The (11-20) surface of SrBi2O(BO3)2 (space group P63/m) (from the bulk band edges) was studied in ML-r²SCAN, where its ionization potential (IP) equals 5.93 eV.
Within ML-r2SCAN+U, the (11-1) surface of CuCrF5 (space group C2/m) (from the bulk band edges) is found to have an ionization potential (IP) of 7.81 eV.